Machine-learning estimates for known or invented materials

1. U2RuC2 in I4/mmm, U and C on each other's sites, charge: 0: ML-r²SCAN site-exchange energy for two neighboring atoms 7.38 eV
2. Lu2MgPtO6 in P21/c, Pt and Lu on each other's sites, charge: 0: ML-r²SCAN site-exchange energy for two neighboring atoms 3.27 eV
3. TiMnGa4N4 in P4/mmm, Ti and Mn on each other's sites, charge: 0: ML-r²SCAN site-exchange energy for two neighboring atoms 0.16 eV
4. Hf₃Te in P4₂/n, Te–Hf exchange defect, charge: 0: ML-r²SCAN site-exchange energy for two neighboring atoms 2.53 eV